Learned estimates of DFT results.

ML-DFT (r2SCAN) run on (20-1) monoclinic V24BiTa11 surface in C2 finished: surface energy per unit area = 2.58 J/m2
ML-hybrid DFT (HSE06) run on tetragonal SnIn3MgP5 in I422 finished: E_form = -0.25 eV per atom
ML-r2SCAN+rVV10 run on melt-quenched amorphous silicon magnesium oxynitride (Si0.54Mg0.46O1.008N0.354) (remark: a learned potential made the glass) finished: Young's modulus = 127 GPa
ML-r2SCAN+rVV10 with HSE06 band edges run on rhombohedral DyKS2 in R-3m, Mg at the Dy position (Mg(Dy)), under the most favorable growth conditions for the defect (remark: further charges may be stable) finished: defect formation energy E^f for a mid-gap Fermi level = 0.14 eV
ML-DFT (r2SCAN) run on Ni3Sb/a-SiO2 stack (remark: a learned potential made the glass; this method failed a lab check) finished: effective work function = 4.38 eV
ML-PBEsol+SOC run on tetragonal Hf2Se in I4/mmm finished: ρ(300 K) = 31.6 uOhm cm
ML-DFT (r2SCAN) run on (100) triclinic Pu8ScCu4Bi3O32 surface in P-1 finished: surface energy per unit area = 0.58 J/m2
ML-PBEsol+U run on triclinic Ru7Sr2O18 in P-1 finished: optical permittivity ε_opt = 14.8
ML-r2SCAN+rVV10 with HSE06 band edges run on Pt (001) bonded to PbF2 (110) finished: φ_Bn = 3.22 eV
ML-r2SCAN+rVV10 with HSE06 band edges run on P-3m1 ZrS2(0001) on Fm-3m MgO(100) finished: band offset VBM(ZrS2) − VBM(MgO) = -0.14 eV
ML-r2SCAN+rVV10 with HSE06 band edges run on α-Al (111)/pyrite-type RuTe2 (111), coincidence cell 3 (remark: this method failed a lab check) finished: φ_Bn = -0.41 eV
ML-DFT (r2SCAN) run on monoclinic Sn2Sc2O7 in C2/m finished: static dielectric constant = 11.9
ML-DFT (r2SCAN) run on PrRhGe3 in I4mm finished: E_form = -0.75 eV per atom
ML-DFT (r2SCAN) run on F-doped Al at 450 K finished: intergranular segregation free energy = -0.78 eV
ML-DFT (r2SCAN) run on tetragonal AuCu2AsS4 in I-42m finished: G = 25.9 GPa
ML-DFT (r2SCAN) run on triclinic Au6NiBe2Sc4Mg5Ba2 in P1 finished: E_form = -0.53 eV per atom